Estimated by a model fitted to DFT

cubic Y₂O₃, Be-Ge pair (Be_Y–Ge_Y)
functional: ML-HSE06 hybrid DFT
remark: shallow levels aren't counted
transition level above valence band (+1/0): 1.21 eV

hafnium zirconium oxide (HfZrO₄) (Pc), Mg-Mg pair (Mg_Hf–Mg_Zr), ordered alloy phase
functional: surrogate HSE06 hybrid DFT
remark: shallow levels aren't counted
transition level above valence band (0/-1): 1.39 eV

alpha-Al₂O₃, Ge-Mn pair (Ge_Al–Mn_Al)
functional: ML-HSE06 hybrid DFT
binding energy (positive if they attract) (Fermi level at mid-gap): 0.66 eV

zinc-blende GaAs (F4̄3m), vanadium hopping between interstitial positions, 1+ charge state
functional: estimated r2SCAN meta-GGA
migration barrier: 1.02 eV